Estimates for ideal, clean interfaces

Task: estimate the estimated r²SCAN+rVV10 result for an antifluorite Mg2Si (110)/cubic ZnAl2O4 (110) junction.
Answer: work of separation 1.4 J/m²

Q: What does estimated r²SCAN+rVV10 give for a rock-salt InTe (100)/cubic YH2 (111) junction?
A: The work of separation is 1.35 J/m².